Learned estimates of DFT results for known or invented materials.

## Zn$_{x}$Cd$_{1-x}$Se (x = 0.9375)/Si$_{1-x}$Ge$_{x}$ (x = 0.59375) heterojunction, coherently strained to (110)-oriented Si
ML-HSE06+SOC results
remark: this method failed a lab check
valence-band edge of Zn$_{0.9375}$Cd$_{0.0625}$Se above that of Si$_{0.40625}$Ge$_{0.59375}$: -1.12 eV

## MgCd$_{2}$Te$_{3}$ in Cmc2$_{1}$
ML-DD-r2SCANH with spin-orbit coupling results
predicted electronic band gap: 2.37 eV

## Ba$_{3}$WO$_{6}$ in P2$_{1}$/c, point defect F$_\text{O}$, in the growth that favours it most
ML-r2SCAN with HSE06 band edges results
remark: further charges may be stable
defect formation energy E^f for a mid-gap Fermi level: -0.81 eV

## LaFeO$_{3}$ (100) [Pnma] covered by ZrO$_{2}$ (001) [P4$_{2}$/nmc]
ML-r2SCAN+rVV10 with HSE06 band edges results
valence-band edge of ZrO$_{2}$ above that of LaFeO$_{3}$: -0.98 eV